Output of a DFT surrogate for known or invented materials

| Formula | Space group | Case | Method | Remark | Result |
|---|---|---|---|---|---|
| amorphous Zn50Ni35Ge10Ga5 oxide | - | - | ML-r2SCAN+rVV10 | a learned potential made the glass | mass density ρ_m 5.4 g cm⁻³ |
| amorphous 50.9Al2O3–19.8La2O3–17.9Ta2O5–11.3SiO2 (mol%) | - | - | an ML model of a learned potential | - | ρ_mass 5.0 g cm⁻³ |
| LiInH3OF5 | C2/c | - | ML-DFT (r2SCAN) | - | hole eff. mass 14 m₀ |
| orthorhombic BaI2(001) with a monoclinic ZrSe3(001) overlayer | - | - | ML-r2SCAN+rVV10 | this method failed a lab check | work of separation per unit area 0.3 J/m^2 |
| SrGeO3/LaGaxSc1−xO3 (x = 0.5) heterojunction on YScO3(001) | - | - | an ML model of a dielectric-dependent hybrid + spin-orbit coupling | this method failed a lab check | VBM of SrGeO3 relative to LaGa0.5Sc0.5O3 0.1 eV |
| ThGaAl | P-62m | (0001) surface | ML-DFT (r2SCAN) | - | r²SCAN adsorption energy of F -2.5 eV |
| Zr3In/Ge(111) metal-semiconductor junction | - | - | ML-DFT (r2SCAN) | - | interface energy -0.6 J/m^2 |
| C10H8Br2CoO2 | P-1 | - | ML-r2SCAN+rVV10 | - | formation energy per atom -0.2 eV atom⁻¹ |